LaYIn4Fe10 (Fmm2) was studied in ML-r2SCAN, where its bulk over shear modulus equals 2.34.

La2Mg4ZnAu (No. 38) was studied in ML-r2SCAN, where its bulk over shear modulus equals 1.98.

Within ML-r2SCAN, SrNb4O6 (No. 123) is found to have a bulk over shear modulus of 1.84.

Within ML-r2SCAN, Ga9Sb6Mo5 (No. 156) is found to have a bulk over shear modulus of 1.65.

La4Ge3 (No. 220) was studied in ML-r2SCAN, where its bulk over shear modulus equals 1.75.

Within ML-r2SCAN, Si4Nb5V (No. 123) is found to have a bulk over shear modulus of 1.95.

Ca2YCu3O6 (C2/m) was studied in ML-r2SCAN, where its bulk over shear modulus equals 2.83.

Within ML-r2SCAN, Sr5Ni2Ge12Ir6 (R-3m) is found to have a bulk over shear modulus of 2.28.